Approximate values from a learned model for materials that may not exist:

an ML model of a dielectric-dependent hybrid + SOC run on KNbO3–BaZrO3 heterointerface, coherently strained to (001)-oriented Sr0.5Ca0.5TiO3 (remark: this method failed a lab check) finished: conduction-band edge of the second layer above that of the first layer = 2.10 eV
an ML model of a dielectric-dependent hybrid + SOC run on LaScO3–La0.5Y0.5ScO3 heterointerface, coherently strained to (001)-oriented SrTiO3 (remark: this method failed a lab check) finished: conduction-band edge of the second layer above that of the first layer = 0.09 eV
an ML model of a dielectric-dependent hybrid + SOC run on LaSc0.75In0.25O3–PbZrO3 heterointerface, coherently strained to (001)-oriented Ba0.5Pb0.5Zr0.5Ge0.5O3 (remark: this method failed a lab check) finished: conduction-band edge of the second layer above that of the first layer = -2.16 eV
an ML model of a dielectric-dependent hybrid + SOC run on Ba0.5Pb0.5Hf0.25Ti0.75O3–KTaO3 heterointerface, coherently strained to (001)-oriented BiSc0.75In0.25O3 (remark: this method failed a lab check) finished: conduction-band edge of the second layer above that of the first layer = 0.25 eV